GaSb/Tb$_{0.6}$In$_{0.4}$O$_{1.5}$ interface | ML-r2SCAN with hybrid band edges (remark: a learned potential made the glass; this method failed a lab check; 4f levels left out) | electron barrier height 0.66 eV
4H-SiC/Ti$_{0.6}$Sr$_{0.4}$O$_{1.6}$ interface | ML-r2SCAN with hybrid band edges (remark: a learned potential made the glass; this method failed a lab check) | electron barrier height -0.09 eV
amorphous Ga0.7Nb0.3O1.8 on Si3Ge | ML-r2SCAN with hybrid band edges (remark: a learned potential made the glass; this method failed a lab check) | electron barrier height 0.51 eV
amorphous TiO2 on Si3Ge | ML-r2SCAN with hybrid band edges (remark: a learned potential made the glass; this method failed a lab check) | electron barrier height 0.26 eV
GaN/GeO$_{1.71}$N$_{0.19}$ interface | ML-r2SCAN with hybrid band edges (remark: a learned potential made the glass; this method failed a lab check) | electron barrier height 0.76 eV
ML MoS$_{2}$/La$_{0.8}$Al$_{0.2}$O$_{1.29}$N$_{0.14}$ interface | ML-r2SCAN with hybrid band edges (remark: a learned potential made the glass; this method failed a lab check) | electron barrier height 3.20 eV
ML MoS$_{2}$/Sm$_{2}$O$_{3}$ interface | ML-r2SCAN with hybrid band edges (remark: a learned potential made the glass; this method failed a lab check; 4f levels left out) | electron barrier height 3.21 eV
InGaAs$_{2}$/Si$_{0.7}$La$_{0.3}$O$_{1.85}$ interface | ML-r2SCAN with hybrid band edges (remark: a learned potential made the glass; this method failed a lab check) | electron barrier height 3.99 eV
4H-SiC/Al$_{0.7}$Ca$_{0.3}$O$_{1.35}$ interface | ML-r2SCAN with hybrid band edges (remark: a learned potential made the glass; this method failed a lab check) | electron barrier height 0.78 eV
4H-SiC/Be$_{2}$Ta$_{2}$O$_{7}$ interface | ML-r2SCAN with hybrid band edges (remark: a learned potential made the glass; this method failed a lab check) | electron barrier height 0.54 eV
amorphous SmYO3 on 4H-SiC | ML-r2SCAN with hybrid band edges (remark: a learned potential made the glass; this method failed a lab check; 4f levels left out) | electron barrier height -0.23 eV
4H-SiC/Hf$_{0.6}$Sc$_{0.4}$O$_{1.54}$N$_{0.17}$ interface | ML-r2SCAN with hybrid band edges (remark: a learned potential made the glass; this method failed a lab check) | electron barrier height 0.52 eV
4H-SiC/P$_{2}$Ti$_{2}$O$_{9}$ interface | ML-r2SCAN with hybrid band edges (remark: a learned potential made the glass; this method failed a lab check) | electron barrier height 0.88 eV
amorphous BaO on GaN | ML-r2SCAN with hybrid band edges (remark: a learned potential made the glass; this method failed a lab check) | electron barrier height 0.70 eV
Si/Lu$_{0.6}$Si$_{0.4}$N$_{1.13}$ interface | ML-r2SCAN with hybrid band edges (remark: a learned potential made the glass; this method failed a lab check) | electron barrier height 1.15 eV
ML WSe$_{2}$/Be$_{2}$La$_{2}$O$_{5}$ interface | ML-r2SCAN with hybrid band edges (remark: a learned potential made the glass; this method failed a lab check) | electron barrier height 3.07 eV
Ge$_{7}$Sn/MgSiO$_{3}$ interface | ML-r2SCAN with hybrid band edges (remark: a learned potential made the glass; this method failed a lab check) | electron barrier height 3.88 eV
amorphous Si0.8Zn0.2O1.8 on 3C-SiC | ML-r2SCAN with hybrid band edges (remark: a learned potential made the glass; this method failed a lab check) | electron barrier height 2.80 eV
GaN/Lu$_{2}$Ti$_{2}$O$_{7}$ interface | ML-r2SCAN with hybrid band edges (remark: a learned potential made the glass; this method failed a lab check) | electron barrier height 1.02 eV
amorphous Ti0.7Hf0.3O2 on SiGe3 | ML-r2SCAN with hybrid band edges (remark: a learned potential made the glass; this method failed a lab check) | electron barrier height 0.99 eV
GaN/Dy$_{0.7}$Be$_{0.3}$O$_{1.35}$ interface | ML-r2SCAN with hybrid band edges (remark: a learned potential made the glass; this method failed a lab check; 4f levels left out) | electron barrier height 1.62 eV
Si/Sc$_{0.6}$Al$_{0.4}$O$_{1.5}$ interface | ML-r2SCAN with hybrid band edges (remark: a learned potential made the glass; this method failed a lab check) | electron barrier height 1.68 eV
Ge/AlO$_{0.91}$N$_{0.39}$ interface | ML-r2SCAN with hybrid band edges (remark: a learned potential made the glass; this method failed a lab check) | electron barrier height 2.26 eV
Ge/Rh$_{0.6}$Zr$_{0.4}$O$_{1.7}$ interface | ML-r2SCAN with hybrid band edges (remark: a learned potential made the glass; this method failed a lab check) | electron barrier height 1.35 eV
GaN/La$_{2}$Ba$_{2}$O$_{5}$ interface | ML-r2SCAN with hybrid band edges (remark: a learned potential made the glass; this method failed a lab check) | electron barrier height 1.20 eV
amorphous Mg0.7Ta0.3O1.45 on InGaSb2 | ML-r2SCAN with hybrid band edges (remark: a learned potential made the glass; this method failed a lab check) | electron barrier height 2.88 eV
amorphous Ta0.6Si0.4O2.3 on monolayer WS2 | ML-r2SCAN with hybrid band edges (remark: a learned potential made the glass; this method failed a lab check) | electron barrier height 0.87 eV
Ga$_{2}$AsP/Ga$_{0.9}$Zn$_{0.1}$O$_{1.45}$ interface | ML-r2SCAN with hybrid band edges (remark: a learned potential made the glass; this method failed a lab check) | electron barrier height -0.52 eV
SiGe$_{3}$/Zr$_{0.7}$Nb$_{0.3}$O$_{2.15}$ interface | ML-r2SCAN with hybrid band edges (remark: a learned potential made the glass; this method failed a lab check) | electron barrier height 1.24 eV
4H-SiC/Nb$_{0.7}$Zr$_{0.3}$O$_{2.01}$N$_{0.22}$ interface | ML-r2SCAN with hybrid band edges (remark: a learned potential made the glass; this method failed a lab check) | electron barrier height -0.41 eV
amorphous Si0.7Ti0.3O2 on 3C-SiC | ML-r2SCAN with hybrid band edges (remark: a learned potential made the glass; this method failed a lab check) | electron barrier height 2.10 eV
GaAs/Al$_{0.5}$Zn$_{0.5}$O$_{0.76}$N$_{0.33}$ interface | ML-r2SCAN with hybrid band edges (remark: a learned potential made the glass; this method failed a lab check) | electron barrier height 0.56 eV